Values estimated by a neural network for real and hypothetical materials:

## LiMn2Pd3 in P4/nmm, (112) facet
ML-RPBE results
ΔE_H (RPBE): -0.34 eV

## TaIrB2 in Amm2, (111) surface
an ML model of the study of adsorption in HSE06 (starting from r2SCAN's structures) results
HSE06 adsorption energy of O: -1.00 eV

## Pt8Hf2Sn in Cmmm, (010) surface
an ML model of the study of adsorption in HSE06 (starting from r2SCAN's structures) results
HSE06 adsorption energy of S: -0.70 eV

## ZrHf2Ni9 in R-3m, (0001) facet
ML-RPBE results
ΔE_H (RPBE): -0.75 eV

## ThMn12-type titanium beryllide, (101) facet
ML-RPBE results
adsorption energy of CH3 calculated with the RPBE functional: 0.12 eV

## Ca5Fe14Ge8 in P4/mmm, (211) facet
ML-r2SCAN results
E_ads of NH3 (r2SCAN): -1.06 eV

## ZrGe2O6 in C2/c, (100) surface
an ML model of the study of adsorption in HSE06 (starting from r2SCAN+rVV10's structures) results
HSE06 adsorption energy of O: 3.62 eV

## Ta3Pd6Pb in C2/m, (001) facet
ML-RPBE results
ΔE_H (RPBE): -0.01 eV

## ZrNiAl3 in P2_1/m, (10-1) facet
ML-r2SCAN results
ΔE_H* (r2SCAN): -0.72 eV

## Dy2AlCr2F15 in R-3c, (10-110) surface
ML-RPBE results
ΔE_H (RPBE): -0.28 eV

## Ag2CdSiTe3Se in Cm, (010) surface
ML-BEEF-vdW, on RPBE's structures results
BEEF-vdW hydrogen adsorption energy E_ads: 0.81 eV

## FeCr2Ge2 in Pmma, (001) surface
an ML model of the study of adsorption in HSE06+D4 (starting from r2SCAN's structures) results
HSE06+D4 adsorption energy of nitrogen: -0.80 eV